crystal & symmetry & system & method & surface energy per unit area [J/m^2] \\
\hline
monoclinic Mg$_{3}$Sc$_{4}$O$_{9}$(001) surface & C2/m & - & ML-r2SCAN & 1.19 \\
Ce2Y4Cu3Sn6 & R-3m & (0001) surface & ML-r2SCAN & 1.02 \\
Cu5Nb4S5 & Imm2 & (501) surface & ML-r2SCAN & 0.90 \\
orthorhombic Nb$_{4}$InTe$_{4}$(110) surface & Pbam & - & ML-r²SCAN+rVV10 & 0.19 \\